Surrogate-model predictions.

ML-GW (G₀W₀@r2SCAN) run on SrZnOSe (space group Pnma) finished: predicted band gap = 3.88 eV